Q: What does ML-r2SCAN with hybrid band edges give for an a-Zr0.6La0.4O2/InAs stack (remark: a learned potential made the glass; this method failed a lab check)?
A: The ΔE_c (insulator relative to the semiconductor) is 3.19 eV.

Q: What does ML-r2SCAN with hybrid band edges give for amorphous Si0.9Hf0.1O2 on monolayer MoSe2 (remark: a learned potential made the glass; this method failed a lab check)?
A: The ΔE_c (insulator relative to the semiconductor) is 2.63 eV.

Task: estimate the ML-r2SCAN with hybrid band edges result for an a-Ta0.8Zr0.2O2.4/InAlAs2 stack (remark: a learned potential made the glass; this method failed a lab check).
Answer: ΔE_c (insulator relative to the semiconductor) 1.00 eV

Task: estimate the ML-r2SCAN with hybrid band edges result for an a-Mg0.9Sr0.1O/MoS2 monolayer stack (remark: a learned potential made the glass; this method failed a lab check).
Answer: ΔE_c (insulator relative to the semiconductor) 3.13 eV

Q: What does ML-r2SCAN with hybrid band edges give for an a-BeSiO3/WS2 monolayer stack (remark: a learned potential made the glass; this method failed a lab check)?
A: The ΔE_c (insulator relative to the semiconductor) is 2.78 eV.

Q: What does ML-r2SCAN with hybrid band edges give for an a-Sc0.8Ho0.2O1.09N0.27/GaN stack (remark: a learned potential made the glass; this method failed a lab check; 4f levels left out)?
A: The ΔE_c (insulator relative to the semiconductor) is 1.26 eV.

Q: What does ML-r2SCAN with hybrid band edges give for an a-Ta0.6Si0.4S2.3/Si stack (remark: a learned potential made the glass; this method failed a lab check)?
A: The ΔE_c (insulator relative to the semiconductor) is 1.06 eV.

Task: estimate the ML-r2SCAN with hybrid band edges result for an a-Ga0.6Sc0.4O1.5/4H-SiC stack (remark: a learned potential made the glass; this method failed a lab check).
Answer: ΔE_c (insulator relative to the semiconductor) -0.19 eV

Q: What does ML-r2SCAN with hybrid band edges give for an a-Nd2O3/InGaAs2 stack (remark: a learned potential made the glass; this method failed a lab check; 4f levels left out)?
A: The ΔE_c (insulator relative to the semiconductor) is 2.44 eV.

Task: estimate the ML-r2SCAN with hybrid band edges result for an a-GeO1.71N0.19/GaN stack (remark: a learned potential made the glass; this method failed a lab check).
Answer: ΔE_c (insulator relative to the semiconductor) 0.76 eV

Q: What does ML-r2SCAN with hybrid band edges give for an a-Hf0.9Mg0.1O1.9/MoS2 monolayer stack (remark: a learned potential made the glass; this method failed a lab check)?
A: The ΔE_c (insulator relative to the semiconductor) is 2.49 eV.

Q: What does ML-r2SCAN with hybrid band edges give for an a-Si0.8Ta0.2O2.1/4H-SiC stack (remark: a learned potential made the glass; this method failed a lab check)?
A: The ΔE_c (insulator relative to the semiconductor) is 1.90 eV.